Properties predicted by machine learning for known or invented materials (not first-principles results):

| Compound | Space group | Case | Theory | Remark | Valence band maximum below the vacuum level [eV] |
|---|---|---|---|---|---|
| barium hexafluoroplatinate (BaPtF6) | Cc, no. 9 | (13-1) face, from the bulk band edges | ML-r2SCAN+U | - | 8.31 |
| La2Te5O13 | P-1 | (001) surface, from the bulk band edges | ML-r2SCAN+rVV10 | - | 5.58 |
| Rb2LiTbBr6 | Pna21 | (210) surface, from the bulk band edges | ML-r2SCAN+rVV10 | 4f levels left out | 7.09 |
| K3CaMg2F9 | P-3m1 | (0001) surface, from the bulk band edges | ML-HSE06 | - | 8.42 |